Rough figures, taken from calculations and perturbed at random.

The approximate HSE06 value of the acceptor ionization energy (0/-1) for Al on Ga's site next to Mg on Ga's site in β-Ga2O3 (C2/m) is about 1.0 eV.
Our approximate r2SCAN+rVV10 with HSE06 band edges estimate of the conduction band offset ΔE_c (positive if lower in MgB7) for a cubic LuNiSb(110)/orthorhombic MgB7(011) stack is about -1.27 eV.
The ΔE_seg (bulk reference) obtained with approximate r2SCAN (Ansatz, unrelaxed, k points: 3, spin orbit: False) for wide sample 6 of the Si/amorphous Ti0.50Si0.50 junction with Si replaced by In at site 10 of the film (coordination shell of 5 Ti and 3 Si) is about -0.43 eV.
At the approximate r2SCAN level, the segregation energy from bulk InP for Cu as an interstitial at the interface of In0.5Al0.5As on InP(001) (0.72×10¹⁴ per cm²) is about 0.0 eV.
The approximate HSE06 value of the binding energy (neutral pair from neutral constituents, > 0 is attractive) for Be on Ga's site next to Ca on Ga's site in wurtzite GaN (P63mc) is about 0.89 eV.
[approximate r2SCAN] The ΔE (substituting for P in bulk In0.5Ga0.5P, relative to the main interface site) for N in place of P at the interface of In0.5Al0.5P on In0.5Ga0.5P(001) (1.55×10¹⁴ per cm²) is about 0.63 eV.
We report the approximate r2SCAN+rVV10 with HSE06 band edges valence band offset ΔE_v (positive if lower in HfPdSn) for an orthorhombic Zn2SnO4(100) [spinel (110)]/cubic HfPdSn(110) stack as about -2.51 eV.
Estimated 3D migration barrier for K_i diffusion in zinc blende ZnS (F-43m, +1 charge state) (remark: The lowest form's or the saddle's largest moves, in the smaller cell and then in HSE06, add up to over 0.8 Å, so HSE06's value is less sure) (approximate r2SCAN): about 0.19 eV.
Entry for a tetragonal Ga2AsP(100) [zincblende (110)]/tetragonal BaHfN2(001) stack: approximate r2SCAN+rVV10 with HSE06 band edges conduction band offset ΔE_c (positive if lower in BaHfN2) = about -1.70 eV.
We consider Li_Al–Li_Al in AlN (aluminium nitride) (remark: Li_Al–Li_Al can rearrange into a lower defect), for which the approximate HSE06 (-1/-2) defect level below the bottom of the conduction band is about 4.08 eV.
System: the TiN(110)/MoTe2 monolayer contact; functional: approximate r2SCAN+rVV10; ideal work of separation (unrelaxed): about 0.83 J/m2.
The approximate r2SCAN+rVV10 with HSE06 band edges n-type barrier height for a tetragonal TiAl(110) contact on cubic SrTiO3(100) (remark: this method failed a lab check: a barrier's change between two metals on one substrate) is about 0.33 eV.
For a system consisting of S migration by the vacancy mechanism in ZrN (Fm-3m, rock-salt, on N's site, paired with a vacancy of N), the approximate r2SCAN highest transition-state energy among solute hops is about 3.79 eV.
With exchange and correlation described by approximate r2SCAN (VASP, relaxed, k points: 4), the electron SBH shift for the phosphorus dopant replacing silicon at film site 9, next to 6 Ti and 3 Si atoms, in sample 1 of an amorphous Ti0.50Si0.50 contact to silicon is about 0.14 eV.
